Estimates for ideal, clean interfaces

estimated r2SCAN+rVV10 gives CuInO$_{2}$(11$\bar{2}$0) (R$\bar{3}$m) on a RuGa$_{2}$(111) (Fddd) substrate a work of separation of 2.13 J/m².
estimated r2SCAN+rVV10 predicts that La$_{2}$O$_{2}$S(0001) (P$\bar{3}$m1) on a Sb$_{2}$Te$_{2}$Se(0001) (R$\bar{3}$m) substrate has a work of separation of 0.39 J/m².
estimated r2SCAN+rVV10 predicts that Ba(110) on top of TiO2-terminated cubic perovskite-structured BaTiO$_{3}$(001) (remark: this method failed a lab check: a work of adhesion's change between two substrates) has a work of separation of 2.33 J/m².
estimated r2SCAN+rVV10 predicts that VNi$_{3}$(001) (I4/mmm) on a Ga$_{2}$O$_{3}$(10$\bar{1}$1) (R$\bar{3}$c) substrate (remark: this method failed a lab check: work of separation) has a work of separation of 3.1 J/m².